Machine-learning estimates, not calculations

Task: estimate the ML-predicted r2SCAN+rVV10 result for A15 Cr3Si(100) deposited on face-centered cubic Pd(100).
Answer: W_sep 4.64 J m-2

Task: estimate the ML-predicted r2SCAN+rVV10 result for TiSi2(021) [Cmcm] deposited on rhombohedral InSe(0001) (remark: this method failed a lab check: work of separation).
Answer: W_sep 0.27 J m-2

Q: What does ML-predicted r2SCAN+rVV10 give for cubic TbHg(111) deposited on rhombohedral PdCoO2(0001)?
A: The W_sep is 4.63 J m-2.

Task: estimate the ML-predicted r2SCAN+rVV10 result for tetragonal MoSi2(101) deposited on B1 HoS(100).
Answer: W_sep 1.69 J m-2

Task: estimate the ML-predicted r2SCAN+rVV10 result for cubic Mo3Ga(111) deposited on monoclinic Nb6C5(11-1).
Answer: W_sep 3.95 J m-2

Task: estimate the ML-predicted r2SCAN+rVV10 result for P-4m2 HgCdTe2(112) [zincblende (110)] on I-42d CuAlS2(110).
Answer: W_sep 0.31 J m-2

Q: What does ML-predicted r2SCAN+rVV10 give for hexagonal Zr5Si3(10-10) deposited on face-centered cubic Pd(111)?
A: The W_sep is 4.93 J m-2.

Q: What does ML-predicted r2SCAN+rVV10 give for Cu3Au-type HfIr3(111) deposited on trigonal ZrTe2(0001)?
A: The W_sep is 1.33 J m-2.

Q: What does ML-predicted r2SCAN+rVV10 give for A15 W(111) deposited on TiSi2(001) [Fddd]?
A: The W_sep is 5.17 J m-2.

Q: What does ML-predicted r2SCAN+rVV10 give for cubic CdSe(100) deposited on rhombohedral CuGaO2(01-12)?
A: The W_sep is 0.64 J m-2.

Task: estimate the ML-predicted r2SCAN+rVV10 result for Cmce Ga(001) on I-42m Cu2ZnGeS4(001) (remark: this method failed a lab check: work of separation).
Answer: W_sep 0.8 J m-2

Task: estimate the ML-predicted r2SCAN+rVV10 result for α-Co2Si(001) deposited on orthorhombic Te2SO7(110) (remark: this method failed a lab check: work of separation).
Answer: W_sep 1.4 J m-2

Task: estimate the ML-predicted r2SCAN+rVV10 result for cubic TiC(100) deposited on trigonal CaO2H2(0001) (remark: this method failed a lab check: work of separation).
Answer: W_sep 0.58 J m-2

Task: estimate the ML-predicted r2SCAN+rVV10 result for Cmcm ZrGe2(010) on Pm-3n Nb3Sn(100).
Answer: W_sep 3.83 J m-2

Q: What does ML-predicted r2SCAN+rVV10 give for Co2Si-type Ni2Ge(101) deposited on tetragonal FeNi(101)?
A: The W_sep is 3.71 J m-2.

Task: estimate the ML-predicted r2SCAN+rVV10 result for cubic Fe4N(111) deposited on orthorhombic SrSi6N8(010) (remark: this method failed a lab check: work of separation).
Answer: W_sep 3.18 J m-2

Q: What does ML-predicted r2SCAN+rVV10 give for cubic LaZn(100) deposited on tetragonal Zr2Si(101)?
A: The W_sep is 2.75 J m-2.

Task: estimate the ML-predicted r2SCAN+rVV10 result for hexagonal NiSb(10-11) deposited on tetragonal Bi2O2Se(103) (remark: this method failed a lab check: work of separation).
Answer: W_sep 1.28 J m-2

Task: estimate the ML-predicted r2SCAN+rVV10 result for B1 NaH(100) deposited on tetragonal PbF4(001).
Answer: W_sep 1.34 J m-2

Q: What does ML-predicted r2SCAN+rVV10 give for orthorhombic BaMgF4(010) deposited on ferroelectric orthorhombic HfO2(110)?
A: The W_sep is 1.22 J m-2.

Q: What does ML-predicted r2SCAN+rVV10 give for hexagonal TaB2(10-11) deposited on tetragonal W2B(211)?
A: The W_sep is 4.16 J m-2.

Task: estimate the ML-predicted r2SCAN+rVV10 result for tetragonal WB(112) deposited on trigonal BaMg2P2(10-11) (remark: this method failed a lab check: work of separation).
Answer: W_sep 1.34 J m-2

Task: estimate the ML-predicted r2SCAN+rVV10 result for Pm-3m TmMg(110) on Pnma Sr3SiO(100) (remark: this method failed a lab check: work of separation).
Answer: W_sep 1.14 J m-2

Q: What does ML-predicted r2SCAN+rVV10 give for hexagonal MgB2(10-11) deposited on tetragonal LuPO4(100) (remark: this method failed a lab check: work of separation)?
A: The W_sep is 0.89 J m-2.

Q: What does ML-predicted r2SCAN+rVV10 give for Cd(0001)/rock salt-type MgO(001) (remark: this method failed a lab check: a work of adhesion's change between two substrates)?
A: The W_sep is 0.45 J m-2.

Q: What does ML-predicted r2SCAN+rVV10 give for Pm-3m HoTl(100) on P63/mcm Ti5Si3(0001)?
A: The W_sep is 3.09 J m-2.

Task: estimate the ML-predicted r2SCAN+rVV10 result for Fm-3m Ca(110) on Cmce BaSiN2(010) (remark: this method failed a lab check: work of separation).
Answer: W_sep 0.55 J m-2

Q: What does ML-predicted r2SCAN+rVV10 give for I4/mmm MoSi2(110) on P-3m1 PdTe2(0001)?
A: The W_sep is 1.45 J m-2.

Task: estimate the ML-predicted r2SCAN+rVV10 result for CaCu5-type YCo5(10-10) deposited on tetragonal MoO2(101).
Answer: W_sep 2.5 J m-2

Task: estimate the ML-predicted r2SCAN+rVV10 result for cubic ZnSe(111)A deposited on rhombohedral NaTmS2(0001).
Answer: W_sep 0.59 J m-2

Q: What does ML-predicted r2SCAN+rVV10 give for R-3m TlErS2(0001) on P42/mnm ZnF2(110)?
A: The W_sep is 0.25 J m-2.

Task: estimate the ML-predicted r2SCAN+rVV10 result for P63/mmc V2AlC(0001) on Fm-3m Ir(100).
Answer: W_sep 6.76 J m-2